Learned estimates of DFT results for possibly hypothetical materials (not first-principles results)

We ran ML-DFT (r2SCAN) on Ba4Ca2Ge2Pd6Au3 in No. 123 and found that its compression modulus is 54 GPa.
We ran ML-r²SCAN with HSE06 band edges on Na_Nb in potassium sodium niobium oxide K3NaNb4O12 in No. 148 (under the most favorable growth conditions for the defect) (remark: further charges may be stable) and found that its ΔH_f (E_F = E_VBM + E_g/2) is 3.12 eV.
When Cr3Ge on InAlP2(110) is calculated with ML-DFT (r2SCAN), the interfacial energy is 1.65 J m⁻².
We ran ML-r²SCAN+rVV10 with HSE06 band edges on S_Np in barium manganese neptunium sulfide Ba2MnNpS6 in No. 12 (remark: further charges may be stable) and found that its (0/-) CTL above the VBM is 0.67 eV.
We ran ML-hybrid DFT (HSE06) on a (10-11) slab of barium magnesium manganese hydride BaMg2MnH8 in No. 164 (from the bulk band edges) and found that its ionisation energy is 4.38 eV.
We ran ML-r²SCAN+rVV10 on Pd(111) on HfGeO4(001) (scheelite structure) (remark: this method failed a lab check) and found that its W_sep is 1.07 J m⁻².
When the interface of Al0.4375Ga0.5625Sb with GaAs (substrate: AlAs0.125Sb0.875(001)) is calculated with ML-HSE06 + SOC (remark: this method failed a lab check), the ΔE_v (Al0.4375Ga0.5625Sb relative to GaAs) is 0.06 eV.
When a (001) slab of thallium beryllium fluoride TlBeF3 in No. 62 is calculated with ML-DFT (r2SCAN), the ionisation energy is 6.92 eV.